Machine-learning estimates, not calculations

{"formula": "hexagonal YGa₂ (0001) deposited on tetragonal CuInSe₂ (101)", "xc": "ML-estimated r2SCAN+rVV10", "remark": "this method failed a lab check: work of separation", "separation work [J m⁻²]": 2.68}
{"formula": "L10 MnPt (110) deposited on α-GaGeTe (0001)", "xc": "ML-estimated r2SCAN+rVV10", "remark": "this method failed a lab check: work of separation", "separation work [J m⁻²]": 0.88}
{"formula": "Fd-3m ZnAl2O4(110) on R-3m Ba3As2O8(01-12)", "xc": "ML-estimated r2SCAN+rVV10", "separation work [J m⁻²]": 1.7}
{"formula": "P4/nmm ZrSiS(001) on P-31c Ti6O(0001)", "xc": "ML-estimated r2SCAN+rVV10", "separation work [J m⁻²]": 3.08}
{"formula": "hexagonal Re (101̄0) deposited on tetragonal Pr₂O₂Te (101)", "xc": "ML-estimated r2SCAN+rVV10", "remark": "this method failed a lab check: work of separation", "separation work [J m⁻²]": 1.52}
{"formula": "Fm-3m LaBi(100) on Im-3m W(110)", "xc": "ML-estimated r2SCAN+rVV10", "separation work [J m⁻²]": 2.29}
{"formula": "Fm-3m Co(100) on P-6m2 MoC(10-10)", "xc": "ML-estimated r2SCAN+rVV10", "separation work [J m⁻²]": 5.11}
{"formula": "hexagonal NiSb (101̄0) deposited on tetragonal Pd₄Se (100)", "xc": "ML-estimated r2SCAN+rVV10", "separation work [J m⁻²]": 2.93}